Values estimated by a neural network for materials that may not exist (not calculations)

ML-r2SCAN+rVV10 run on triclinic GaPSe₂S₂ (P1), T = 300 K finished: lattice contribution to thermal conductivity in the isotopically pure limit = 5.5 W/(m K)
ML-r2SCAN+rVV10 run on monoclinic UMn₂P₆PbS₂₀ (C2/c), T = 300 K finished: lattice contribution to thermal conductivity in the isotopically pure limit = 0.71 W/(m K)
ML-r2SCAN+rVV10 run on trigonal SrCa₂S₃ (P3̄m1) finished: κL (avg., isotopically pure, 300 K, r2SCAN-BTE) = 9.9 W/(m K)
ML-r2SCAN+U run on monoclinic Sr₅Co₃Cu₂O₁₃ (C2/c), T = 300 K finished: lattice contribution to thermal conductivity in the isotopically pure limit = 2.63 W/(m K)